Surrogate-model predictions

Crystal & Space group & System & Method & Result \\
\hline
gallium mononitride (GaN) & - & sodium interstitial adjacent to a missing nitrogen atom & estimated hybrid DFT (HSE06) & binding energy (positive if they attract) (Fermi level at the conduction band's bottom) 1.22 eV \\
corundum (aluminum(III) oxide) & - & copper interstitial adjacent to a carbon interstitial & estimated hybrid DFT (HSE06) & binding energy (positive if they attract) (C_i(-1) + Cu_i(+1) → C_i–Cu_i(0)) 1.6 eV \\
4H-carborundum & No. 186 & gallium at the silicon position adjacent to barium at the silicon position & ML-predicted hybrid DFT (HSE06) & binding energy (positive if they attract) (Ba_Si(-2) + Ga_Si(-1) → Ba_Si–Ga_Si(-3)) -0.83 eV \\
hafnium(IV) oxide (HfO$_{2}$) & No. 29 & lanthanum at the hafnium position adjacent to beryllium at the hafnium position & ML-estimated hybrid DFT (HSE06) & binding energy (positive if they attract) (Be_Hf(+1) + La_Hf(0) → Be_Hf–La_Hf(+1)) 1.59 eV \\
elemental silicon (Si) & - & substitutional sulfur adjacent to substitutional palladium & ML-hybrid DFT (HSE06) & binding energy (positive if they attract) (Pd_Si(0) + S_Si(+2) → Pd_Si–S_Si(+2)) 1.24 eV \\
alpha-quartz silicon(IV) oxide & - & germanium at the silicon position adjacent to silver at the silicon position & ML-hybrid DFT (HSE06) & binding energy (positive if they attract) (between neutral defects) 0.28 eV \\